Q: What does ML-r2SCAN with HSE06 band edges give for aluminum nitride (10-10) with a zirconium monogermanide overlayer (remark: this method failed a lab check)?
A: The electron barrier is 2.4 eV.

Task: estimate the ML-r2SCAN result for an amorphous SiO2/HfO2 gate stack with 75% Ca–25% V oxide dipole layer (remark: a learned potential made the glass; this method failed a lab check; the HfO2 is largely crystalline).
Answer: threshold shift -0.66 V

Task: estimate the ML-r2SCAN result for a neutral missing Zn atom in tetragonal Pd2Cu9Zn5Sb2 (P4mm, tetragonal) (in the zinc-rich limit).
Answer: defect formation energy 0.6 eV

Q: What does ML-r2SCAN give for BaLa on amorphous ZrO2 (remark: a learned potential made the glass; this method failed a lab check)?
A: The effective work function is 3.5 eV.

Task: estimate the ML-PBEsol result for monoclinic Li2ZnO (P21/m, monoclinic).
Answer: bulk modulus 53 GPa

Task: estimate the ML-r2SCAN+rVV10 result for monolayer BiOBr on VTe2.
Answer: unrelaxed work of separation 0.2 J/m²

Task: estimate the ML-r2SCAN result for Ti2ReO6 (P21/c).
Answer: energy of formation -2.7 eV/atom

Q: What does ML-r2SCAN give for Ni in the Mo matrix (T = 650 K)?
A: The free energy of segregation to grain boundaries is -1.2 eV.

Q: What does ML-r2SCAN give for tetragonal Zn5Ag2Mo3Pt18Au4 (P4/mmm, tetragonal)?
A: The bulk modulus is 207 GPa.

Q: What does ML-HSE06 give for the (0 1 0) surface plane of monoclinic CaAgMg2O6 (C2/c, monoclinic) (from the bulk band edges)?
A: The ionization energy is 6.5 eV.

Q: What does ML-r2SCAN+D3 give for amorphous Ga–As–Se–S (5 at.% Ga, 56 at.% As, 31 at.% Se and 8 at.% S) (remark: a learned potential made the glass)?
A: The formation energy is 0.0 eV/atom.

Q: What does ML-r2SCAN give for monoclinic Sc2Si4O11 (C2/c, monoclinic)?
A: The hole mass is 6 m_e.

Task: estimate the ML-r2SCAN+rVV10 with HSE06 band edges result for Sm replacing Ba in orthorhombic BaZnOS (Cmcm, orthorhombic) (remark: further charges may be stable; 4f levels left out).
Answer: transition level above valence band (+1/0) 3.2 eV

Task: estimate the ML-r2SCAN result for the (0001) surface plane of hexagonal Y (P63/mmc, hexagonal).
Answer: adsorption energy of H2O by r2SCAN -1.0 eV

Task: estimate the ML-HSE06 result for the (0 1 0) surface plane of orthorhombic GaAl2P3 (Cmc21, orthorhombic) (from the bulk band edges).
Answer: ionization energy 6.0 eV

Q: What does ML-r2SCAN give for Li3SrMnN3 (R-3)?
A: The mean electron mass is 3 m_e.